amorphous Si34Ge4Se43Te19
functional: ML-r2SCAN+rVV10
remark: a learned potential made the glass
density: 3.6 g/cm³

non-crystalline Te51Zn32Se17
functional: ML-r2SCAN+rVV10
remark: a learned potential made the glass
density: 5.3 g/cm³

non-crystalline Si0.44Hf0.34Zn0.22O1.5N0.19
functional: ML-r2SCAN+rVV10
remark: a learned potential made the glass
density: 5.6 g/cm³

non-crystalline TiO2-Ta2O5-Y2O3 (17.2 mol% Ta2O5 and 10.2 mol% Y2O3, balance TiO2)
functional: ML-r2SCAN+rVV10
remark: a learned potential made the glass
density: 5.5 g/cm³

non-crystalline Al2O3-SiO2-MgO-HfO2 (26 mol% SiO2, 10.7 mol% MgO and 10.7 mol% HfO2, balance Al2O3)
functional: ML-r2SCAN+rVV10
remark: a learned potential made the glass
density: 3.6 g/cm³

amorphous Ni54P46 oxide
functional: ML-r2SCAN+rVV10
remark: a learned potential made the glass
density: 3.6 g/cm³

non-crystalline Se43Te36Ga21
functional: ML-r2SCAN+rVV10
remark: a learned potential made the glass
density: 5.1 g/cm³

non-crystalline Se56Ge24Sb20
functional: ML-r2SCAN+rVV10
remark: a learned potential made the glass
density: 4.9 g/cm³

non-crystalline Mg0.55Sc0.45O0.49N0.49
functional: ML-r2SCAN+rVV10
remark: a learned potential made the glass
density: 3.3 g/cm³

non-crystalline Sc2O3-doped SnO2 (22.7 mol% Sc2O3)
functional: ML-r2SCAN+rVV10
remark: a learned potential made the glass
density: 5.7 g/cm³

non-crystalline Y2O3-ZrO2-La2O3 (40 mol% ZrO2 and 17.6 mol% La2O3, balance Y2O3)
functional: ML-r2SCAN+rVV10
remark: a learned potential made the glass
density: 5.5 g/cm³

amorphous Zr77Mg23 oxide
functional: ML-r2SCAN+rVV10
remark: a learned potential made the glass
density: 5.1 g/cm³

amorphous Si75B14Li11 oxide
functional: ML-r2SCAN+rVV10
remark: a learned potential made the glass
density: 2.2 g/cm³

non-crystalline Se53Te23Al19Sb5
functional: ML-r2SCAN+rVV10
remark: a learned potential made the glass
density: 4.7 g/cm³

non-crystalline ZnO-GeO2-WO3-SnO2 (25 mol% GeO2, 23 mol% WO3 and 9 mol% SnO2, balance ZnO)
functional: ML-r2SCAN+rVV10
remark: a learned potential made the glass
density: 5.6 g/cm³

non-crystalline Te56Si34Al10
functional: ML-r2SCAN+rVV10
remark: a learned potential made the glass
density: 4.2 g/cm³

non-crystalline Sc2O3/Al2O3-doped SiO2 (12.9 mol% Sc2O3 and 4.1 mol% Al2O3)
functional: ML-r2SCAN+rVV10
remark: a learned potential made the glass
density: 2.6 g/cm³

non-crystalline Te0.5Hf0.33Al0.17O0.8N0.74
functional: ML-r2SCAN+rVV10
remark: a learned potential made the glass
density: 6.6 g/cm³

non-crystalline Ti0.81Zr0.19O2
functional: ML-r2SCAN+rVV10
remark: a learned potential made the glass
density: 4.3 g/cm³

amorphous Si65Co35 oxynitride with 70% N
functional: ML-r2SCAN+rVV10
remark: a learned potential made the glass
density: 3.6 g/cm³

a-Ti51B30Co19
functional: ML-r2SCAN meta-GGA
remark: a learned potential made the glass
density: 5.4 g/cm³

non-crystalline HfO2-Al2O3-Nb2O5 (27.4 mol% Al2O3 and 9.6 mol% Nb2O5, balance HfO2)
functional: ML-r2SCAN+rVV10
remark: a learned potential made the glass
density: 6.7 g/cm³

non-crystalline Si0.88Al0.12O0.25N1.13
functional: ML-r2SCAN+rVV10
remark: a learned potential made the glass
density: 3.0 g/cm³

non-crystalline Te66Se28Ge6
functional: ML-r2SCAN+rVV10
remark: a learned potential made the glass
density: 5.3 g/cm³